Machine-learning estimates, not calculations

* bixbyite In2O3, Be on In's site next to interstitial Ni: surrogate HSE06 (remark: shallow levels aren't counted) +2/+1 thermodynamic level (from VBM) 0.25 eV
* zinc-blende GaSb, Te_Sb-F_i pair: surrogate HSE06 pair binding energy at total charge 0 0.41 eV